Estimated by a model fitted to DFT

{"compound": "orthorhombic PtSi(011) on cubic BAs(111)A", "method": "ML-r2SCAN+rVV10", "remark": "this method failed a lab check: work of separation", "work of separation [J/m2]": 2.29}
{"compound": "P6/mmm TiB2(0001) on P42/mnm RuO2(101)", "method": "ML-r2SCAN+rVV10", "work of separation [J/m2]": 6.06}
{"compound": "C2/c ZnSiO3(100) on Ibam SiS2(100)", "method": "ML-r2SCAN+rVV10", "work of separation [J/m2]": 0.29}
{"compound": "trigonal Co2AlSi2(01-11) on ε-GaSe(0001)", "method": "ML-r2SCAN+rVV10", "remark": "this method failed a lab check: work of separation", "work of separation [J/m2]": 0.38}
{"compound": "4H SiC(0001)A on β-Zr2N2S(0001)", "method": "ML-r2SCAN+rVV10", "work of separation [J/m2]": 4.09}
{"compound": "I4/mmm TiAl3(101) on P21/c LaVO4(001)", "method": "ML-r2SCAN+rVV10", "remark": "this method failed a lab check: work of separation", "work of separation [J/m2]": 1.54}
{"compound": "cubic PbTe(100) on cubic Ag2O(100)", "method": "ML-r2SCAN+rVV10", "work of separation [J/m2]": 1.5}
{"compound": "interface between Cd(0001) and molybdite-structured MoO3(100)", "method": "ML-r2SCAN+rVV10", "remark": "this method failed a lab check: a work of adhesion's change between two substrates", "work of separation [J/m2]": 0.61}